## Li2BIrS2O2 (001) surface in P21, #4, from the bulk band edges
ML-HSE06 hybrid DFT results
ionization energy: 5.41 eV

## Cs2(NO3)(N3) in R3m, (01-18) surface, from the bulk band edges
ML-r2SCAN+U results
ionization energy: 4.89 eV

## Ag4BaSe3 (011) surface in Cmcm, #63, from the bulk band edges
ML-HSE06 hybrid DFT results
ionization energy: 5.08 eV

## Zn2BaO3 (011) surface in Immm, #71, from the bulk band edges
ML-r2SCAN+rVV10 results
ionization energy: 3.15 eV